Neural-network predictions

Within ML-r2SCAN meta-GGA, a BaSr gate on HfO2 (remark: a learned potential made the glass; this method failed a lab check) is found to have an effective work function of the metal on the dielectric of 3.24 eV.

Within ML-r2SCAN meta-GGA, MoAl on amorphous SiO2 (remark: a learned potential made the glass; this method failed a lab check) is found to have an effective work function of the metal on the dielectric of 4.01 eV.

a V3Ga gate on SiO2 was studied in ML-r2SCAN meta-GGA (remark: a learned potential made the glass; this method failed a lab check), where its effective work function of the metal on the dielectric equals 4.15 eV.

crystalline OsRh on amorphous HfO2 was studied in ML-r2SCAN meta-GGA (remark: a learned potential made the glass; this method failed a lab check), where its effective work function of the metal on the dielectric equals 4.81 eV.

CaMn on amorphous HfO2 was studied in ML-r2SCAN meta-GGA (remark: a learned potential made the glass; this method failed a lab check), where its effective work function of the metal on the dielectric equals 3.24 eV.

Within ML-r2SCAN meta-GGA, crystalline Y3HfC4 on amorphous Al2O3 (remark: a learned potential made the glass; this method failed a lab check) is found to have an effective work function of the metal on the dielectric of 3.48 eV.

Within ML-r2SCAN meta-GGA, a PtW gate on Al2O3 (remark: a learned potential made the glass; this method failed a lab check) is found to have an effective work function of the metal on the dielectric of 4.72 eV.

a crystalline MoTi gate on ZrO2, with 2 O/nm² at the interface was studied in ML-r2SCAN meta-GGA (remark: a learned potential made the glass; this method failed a lab check), where its effective work function of the metal on the dielectric equals 3.69 eV.

Zr3Mo on amorphous HfO2 with 2 O/nm² between them was studied in ML-r2SCAN meta-GGA (remark: a learned potential made the glass; this method failed a lab check), where its effective work function of the metal on the dielectric equals 3.56 eV.

Within ML-r2SCAN meta-GGA, a crystalline MoRe gate on HfO2, with 7 O/nm² at the interface (remark: a learned potential made the glass; this method failed a lab check) is found to have an effective work function of the metal on the dielectric of 4.79 eV.

a BeTi gate on Al2O3, with 7 O/nm² at the interface was studied in ML-r2SCAN meta-GGA (remark: a learned potential made the glass; this method failed a lab check), where its effective work function of the metal on the dielectric equals 3.80 eV.

Within ML-r2SCAN meta-GGA, a largely disordered W3La gate on Al2O3 (remark: a learned potential made the glass; this method failed a lab check) is found to have an effective work function of the metal on the dielectric of 3.44 eV.